Ag2Ti4O9 [C2/m, #12], Nb-on-Ti substitution
functional: ML-HSE06
remark: further charges may be stable
(0/+1) level relative to the valence band maximum: 2.58 eV

ScInTe3 [Cmc21, #36], Cr-on-Te substitution
functional: ML-r2SCAN+rVV10 with HSE06 band edges
remark: further charges may be stable
(0/+1) level relative to the valence band maximum: 0.11 eV

SiS2 [P21/c, #14], P-on-S substitution
functional: ML-HSE06
remark: further charges may be stable
(0/+1) level relative to the valence band maximum: 1.01 eV

LuTaO4 [C2/c, #15], Cl-on-O substitution
functional: ML-r2SCAN with HSE06 band edges
remark: further charges may be stable
(0/+1) level relative to the valence band maximum: 4.35 eV

NaSi [C2/c], Ga on Si's site
functional: ML-HSE06
remark: further charges may be stable
(0/+1) level relative to the valence band maximum: 0.31 eV

Sr4RhNbO8 [Cmmm], O vacancy
functional: ML-r2SCAN with HSE06 band edges
remark: further charges may be stable
(0/+1) level relative to the valence band maximum: 1.58 eV

Ga5As3Te3 [Pmm2], Te on Ga's site
functional: ML-r2SCAN with HSE06 band edges
remark: further charges may be stable
(0/+1) level relative to the valence band maximum: 0.14 eV

BeGeN2 [Pna21, #33], vacant N site
functional: ML-HSE06
remark: further charges may be stable
(0/+1) level relative to the valence band maximum: 3.22 eV

CaZn3Se4 [P-43m, #215], Se-on-Ca antisite
functional: ML-HSE06
remark: further charges may be stable
(0/+1) level relative to the valence band maximum: 0.71 eV

Ba3SrCa2W2O12 [P1, #1], vacant O site
functional: ML-r2SCAN with HSE06 band edges
remark: further charges may be stable
(0/+1) level relative to the valence band maximum: 4.05 eV

CdIn4P4S [R3m], S on P's site
functional: ML-HSE06
remark: further charges may be stable
(0/+1) level relative to the valence band maximum: 1.42 eV

Bi2Te2S [R-3m], F on Te's site
functional: ML-r2SCAN+rVV10 with HSE06 band edges
remark: further charges may be stable
(0/+1) level relative to the valence band maximum: 0.72 eV

Y2Co3O12 [Pbcn, #60], O self-interstitial
functional: ML-r2SCAN with HSE06 band edges
remark: further charges may be stable
(0/+1) level relative to the valence band maximum: 1.14 eV

Y2W3O12 [Pbcn], Y on W's site
functional: ML-HSE06
remark: further charges may be stable
(0/+1) level relative to the valence band maximum: 2.41 eV

Sr2CaTeO6 [Fm-3m, #225], vacant O site
functional: ML-r2SCAN with HSE06 band edges
remark: further charges may be stable
(0/+1) level relative to the valence band maximum: 2.34 eV

ScPtSb [F-43m, #216], vacant Sb site
functional: ML-HSE06
remark: further charges may be stable
(0/+1) level relative to the valence band maximum: 0.13 eV